Surrogate-model predictions

According to ML-estimated r2SCAN+rVV10, Fm-3m Pb(100) on P-4m2 Si3Ge(112) [diamond structure (110)] (remark: this method failed a lab check: work of separation) has an ideal work of separation (W_sep) of 1.4 J/m2.
According to ML-estimated r2SCAN+rVV10, a cubic CoAl (110)/cubic Al (100) stack has an ideal work of separation (W_sep) of 3.4 J/m2.
According to ML-estimated r2SCAN+rVV10, a cubic TbAs (100)/rhombohedral HgIn (01-12) stack has an ideal work of separation (W_sep) of 1 J/m2.
According to ML-estimated r2SCAN+rVV10, a cubic TmIn3 (110)/cubic YMg (100) stack has an ideal work of separation (W_sep) of 2.3 J/m2.
At the ML-estimated r2SCAN+rVV10 level, a cubic Na3OCl (110)/hexagonal GaS (0001) stack shows an ideal work of separation (W_sep) of 0.3 J/m2.
At the ML-estimated r2SCAN+rVV10 level, R-3m Ti5Al2C3(0001) on C2/c Ta2O5(100) (remark: this method failed a lab check: work of separation) shows an ideal work of separation (W_sep) of 3.2 J/m2.
At the ML-estimated r2SCAN+rVV10 level, a tetragonal TiGa3 (101)/tetragonal PdHg (101) stack shows an ideal work of separation (W_sep) of 2.3 J/m2.
At the ML-estimated r2SCAN+rVV10 level, Pmn21 TaIrTe4(001) on F-43m GaAs(100) (remark: this method failed a lab check: work of separation) shows an ideal work of separation (W_sep) of 0.5 J/m2.
At the ML-estimated r2SCAN+rVV10 level, the La (111)/Ta-terminated Ta2B (001) interface (remark: this method has passed no lab check, and failed one on pairs that react) shows a separation work of 2.8 J/m2.
According to ML-estimated r2SCAN+rVV10, a hexagonal Ti2AlN (0001)/cubic YNi2 (111) stack has an ideal work of separation (W_sep) of 3.7 J/m2.
According to ML-estimated r2SCAN+rVV10, a cubic TaIr3 (100)/orthorhombic Sr3P4 (100) stack (remark: this method failed a lab check: work of separation) has an ideal work of separation (W_sep) of 3.7 J/m2.
According to ML-estimated r2SCAN+rVV10, the Sr (111)/VSi2 (0001) interface (remark: this method has passed no lab check, and failed one on pairs that react) has a separation work of 1.5 J/m2.
At the ML-estimated r2SCAN+rVV10 level, Fd-3m Bi2Ir2O7(110) on Pnma TiSi(110) shows an ideal work of separation (W_sep) of 3.7 J/m2.
At the ML-estimated r2SCAN+rVV10 level, an orthorhombic NiSi (001)/cubic LuMg (100) stack shows an ideal work of separation (W_sep) of 3.8 J/m2.
According to ML-estimated r2SCAN+rVV10, P21/m HfSe3(101) on I-42d ZnSnP2(100) has an ideal work of separation (W_sep) of 0.7 J/m2.
According to ML-estimated r2SCAN+rVV10, Pm-3m YMg(110) on Pm-3m FeRh(100) has an ideal work of separation (W_sep) of 3.4 J/m2.
According to ML-estimated r2SCAN+rVV10, a hexagonal Al5C3N (0001)/cubic CaS (100) stack has an ideal work of separation (W_sep) of 0.6 J/m2.
According to ML-estimated r2SCAN+rVV10, the Fe (110)/Ta2O5 (100) interface (remark: this method failed a lab check: a work of adhesion's change between two substrates) has a separation work of 1.6 J/m2.
At the ML-estimated r2SCAN+rVV10 level, a hexagonal Re (10-11)/hexagonal Zr2InN (10-10) stack shows an ideal work of separation (W_sep) of 2.5 J/m2.
At the ML-estimated r2SCAN+rVV10 level, a tetragonal AgAlTe2 (101)/cubic Na3OCl (110) stack shows an ideal work of separation (W_sep) of 0.5 J/m2.
According to ML-estimated r2SCAN+rVV10, a tetragonal MoSi2 (101)/hexagonal Y5Si3 (10-10) stack has an ideal work of separation (W_sep) of 3.4 J/m2.
At the ML-estimated r2SCAN+rVV10 level, a cubic C (111)/orthorhombic CsS (010) stack shows an ideal work of separation (W_sep) of 1 J/m2.
According to ML-estimated r2SCAN+rVV10, a cubic TmTl (100)/rhombohedral Y2C (0001) stack has an ideal work of separation (W_sep) of 2.3 J/m2.
According to ML-estimated r2SCAN+rVV10, a cubic PbTiO3 (100)/cubic LaP (100) stack has an ideal work of separation (W_sep) of 1.1 J/m2.